Formula  Symmetry  Theory  Remark  Estimated E_gap [eV]
Hg2Si2Sb3P  C2  ML-HSE06  -  0.3
Na2Ag10B3Sb5Se20  I-4  ML-DD-RSH-CAM with spin-orbit coupling  -  1.2
Mg5Al2In2Ni3Sb8  Pbam  ML-HSE06  -  0.0
monoclinic Sb(AsO3)(SO3)  P2_1  ML-DD-RSH-CAM with spin-orbit coupling  -  6.5
triclinic C30H18N6O4S12  P-1  ML-HSE06  -  1.1
monoclinic AgCuS4  P2/c  ML-HSE06  -  0.5
tetragonal RbDySe4  P4/nbm  ML-DD-r²SCANH  4f levels left out  1.7
Lu6Si4PtPb2O21  P2/c  ML-HSE06  -  3.4
CsGdSiS4  P212121  ML-HSE06  -  3.9
LiCaZr2In2N5  P21  ML-HSE06  -  1.8
C26H19N3O6  C2  ML-G0W0 with spin-orbit coupling  -  4.2
tetragonal Pb15RhS32  I4  ML-HSE06  -  0.3
triclinic C9H10FNO3Te  P-1  ML-HSE06  -  4.0
monoclinic CuBr2·4H2O  P2_1/c  ML-HSE06  -  3.1
Ba4Li6Hf3Ag2F32  Cc  ML-HSE06  -  2.4
Mg4Be11ZnTe16  I-42m  ML-HSEsol  -  2.7